U6Ag2BSb10 (space group P-4m2) was studied in ML-DFT (r2SCAN), where its E_f equals -0.5 eV/atom. monoclinic LaCoAl (space group C2/m) was studied in ML-DFT (r2SCAN), where its bulk modulus B equals 63 GPa. amorphous 46.9SiO2-41.3HfO2-11.7La2O3 (mol%) was studied in ML-r2SCAN with HSE06's shift (remark: a learned potential made the glass; this method failed a lab check), where its predicted band gap energy by the Tauc method equals 6.1 eV. the interface of CdSe with In0.3125Ga0.6875As0.4375Sb0.5625, (001) orientation, at the in-plane lattice constant of ZnTe was studied in ML-HSE06 + spin-orbit coupling (remark: this method failed a lab check), where its conduction band offset of In0.3125Ga0.6875As0.4375Sb0.5625 with respect to CdSe equals 0.2 eV. hexagonal GdAuAl (space group P-62m) was studied in ML-DFT (r2SCAN), where its bulk modulus B equals 99 GPa. Within ML-r2SCAN+rVV10, amorphous Fe48B34Ta18 oxide (remark: a learned potential made the glass) is found to have a density (d) of 4.9 g/cm³. Within ML-DFT (r2SCAN), a-Si45C36H19 (2.448 g/cc) (remark: a learned potential made the glass) is found to have an ε(0) of 10. Within ML-r2SCAN+rVV10, Be(0001) bonded to CaTiO3(100) (orthorhombic perovskite type) (remark: this method failed a lab check) is found to have a work of separation W_sep of 1.2 J m⁻². A niobium-for-zirconium substitution (NbZr) in rhombohedral Ba7Zr(SbO3)6 (space group R-3) was studied in ML-r2SCAN with HSE06 band edges (remark: further charges may be stable), where its (+/0) level relative to the valence band maximum equals 2.4 eV. Within ML-DFT (r2SCAN), amorphous 81.6SiO2-14.9La2O3-3.4TiO2 (mol%) (remark: a learned potential made the glass) is found to have an energy of formation of -3.1 eV/atom. a-HfO2 with a largely disordered Zr3Pt metal gate, with 4.5 interfacial O atoms per nm² was studied in ML-DFT (r2SCAN) (remark: a learned potential made the glass; this method failed a lab check), where its Φm,eff equals 3.6 eV. Within ML-r2SCAN+rVV10, P6_3/mmc Ho(0001) on top of Fddd Sc2Te3(001) (remark: this method failed a lab check) is found to have a work of separation W_sep of 1.7 J m⁻². Within ML-hybrid DFT (HSE06), monoclinic Ga4O6Ir (space group C2/m) is found to have a predicted band gap Eg of 1.2 eV. amorphous 83.5Al2O3-16.5BaO (mol%) was studied in ML-r2SCAN+rVV10 (remark: a learned potential made the glass), where its density (d) equals 3.4 g/cm³. monoclinic SbWO2 (space group C2/m) was studied in ML-r2SCAN+U, where its bare plasma frequency ωpl equals 5.9 eV. rhombohedral Na2TiCl6 (space group R-3) was studied in ML-r2SCAN+rVV10, where its rigidity modulus equals 10 GPa. Within ML-hybrid DFT (HSE06), Sc2SbS7 (space group C2) is found to have a predicted band gap Eg of 1.4 eV. Within an ML model of a dielectric-dependent hybrid + spin-orbit coupling, the interface of PbTi0.5Ge0.5O3 with K0.5Na0.5TaO3, (001) orientation, at the in-plane lattice constant of LSAT (remark: this method failed a lab check) is found to have a valence band offset of PbTi0.5Ge0.5O3 with respect to K0.5Na0.5TaO3 of 1.2 eV. Within ML-DFT (r2SCAN), monoclinic SrAlSbO5 (space group P2_1/c) is found to have a conduction-band effective mass of 0.4 m₀. tetragonal LiScSiS4 (space group P4_122) was studied in ML-hybrid DFT (HSE06), where its predicted band gap Eg equals 2.2 eV. Within ML-DFT (r2SCAN), Ni and Ga on each other's sites in Ni8Pt6Ga (space group P-1) (charge: 0) is found to have a swap energy ΔE_swap for two nearby atoms of 0.0 eV. Within ML-DFT (r2SCAN), triclinic Fr3V5O14 (space group P-1) (at 300 K) is found to have a lattice thermal conductivity κ_pure of isotopically pure material of 0.7 W/m·K. Co6Ge2Si (space group Amm2) was studied in ML-DFT (PBEsol), where its electrical resistivity at 300 K equals 86 uOhm cm. trigonal Ra10AgO2(PO4)6 (space group P-3) was studied in ML-DFT (r2SCAN), where its E_f equals -2.9 eV/atom.